ML-r²SCAN gives Na5Ca2Fe3Co (R-3m) an E_f of 0.20 eV atom⁻¹.
ML-r²SCAN predicts that Mg3Al2CdAg4 (Ibca) has an E_f of -0.09 eV atom⁻¹.
ML-r²SCAN predicts that In2Al3 (I4/mmm) has an E_f of 0.15 eV atom⁻¹.
ML-r²SCAN gives Sc5Co6Al (Cmmm) an E_f of -0.32 eV atom⁻¹.
ML-r2SCAN+rVV10 gives In2TeSe2 (P63mc) an E_f of -0.56 eV atom⁻¹.
ML-r2SCAN+rVV10 predicts that AmOI (P4/nmm) has an E_f of -2.59 eV atom⁻¹.
ML-B3LYP predicts that Zn8Be8Ge16PN31 (P1) has an E_f of -0.48 eV atom⁻¹.
ML-HSE06 gives Sr3Mg3Al4C4S4 (R-3m) an E_f of -0.87 eV atom⁻¹.
ML-r²SCAN predicts that CoAlSi (F-43m) has an E_f of -0.30 eV atom⁻¹.
ML-r2SCAN+U+rVV10 gives RbPbTiCl6 (P1) an E_f of -1.78 eV atom⁻¹.
ML-r²SCAN gives Sc6Bi2As (P-62m) an E_f of -0.80 eV atom⁻¹.
ML-r²SCAN predicts that K2MgVTeSe (R-3m) has an E_f of -0.94 eV atom⁻¹.
ML-r²SCAN gives YMg3Ir3Ru2Rh2 (P4mm) an E_f of -0.35 eV atom⁻¹.
ML-r²SCAN predicts that PaRu2Ga (P4/mmm) has an E_f of -0.55 eV atom⁻¹.
ML-r2SCAN+rVV10 gives Mg3ZnP2F2 (Imm2) an E_f of -1.76 eV atom⁻¹.
ML-PBEsol gives Na6TaSO16 (C2/c) an E_f of -1.40 eV atom⁻¹.